1. rhombohedral Ti2Mo3 (space group No. 166): ML-r2SCAN resistivity ρ at 300 K 23.4 μΩ·cm
2. orthorhombic Ba2MgSnS5 (space group No. 36): ML-r2SCAN ε∞ 5.38
3. amorphous Fe–Si–As–Se (9 at.% Fe, 22 at.% Si, 4 at.% As and 65 at.% Se): ML-r2SCAN+rVV10 (remark: a learned potential made the glass) Young modulus 14.8 GPa
4. Bi(0001) coating on GaPO4(01−12) (berlinite structure): ML-r2SCAN+rVV10 with HSE06 band edges n-type Schottky barrier height 2.19 eV
5. Ru(0001) coating on Ca-terminated CaZrO3(010) (orthorhombic perovskite structure): ML-r2SCAN+rVV10 with HSE06 band edges n-type Schottky barrier height 2.07 eV
6. amorphous Al0.8Si0.2O1.6 in contact with InAs: ML-r2SCAN with hybrid band edges (remark: a learned potential made the glass; this method failed a lab check) ΔEc (Al0.8Si0.2O1.6 relative to InAs) 3.98 eV
7. amorphous As–Sb–Se (21 at.% As, 28 at.% Sb and 51 at.% Se): an ML model of a learned potential density 4.92 g cm⁻³
8. amorphous B62H11Mo16C11 at 2.298 g/cm³: ML-r2SCAN (remark: a learned potential made the glass) εs 15.7
9. monoclinic GdSbO4 (space group No. 13): ML-r2SCAN estimated band gap 3.22 eV
10. monoclinic Na2Ga2Te3S (space group No. 5): ML-r2SCAN+rVV10 lattice contribution to the thermal conductivity at 300 K (directional average, single isotope per element, r2SCAN + BTE) 0.82 W m-1 K-1
11. tetragonal PtZn3 (space group No. 139), (112) surface: an ML model of the study of adsorption in HSE06+D4 (starting from r2SCAN's structures) ΔE_ads of H (HSE06-D4) -0.30 eV
12. tetragonal Ba3PtO5 (space group No. 127), neutral Pt vacancy, μ_Pt at the Pt-rich limit: ML-r2SCAN defect formation enthalpy ΔHf 2.81 eV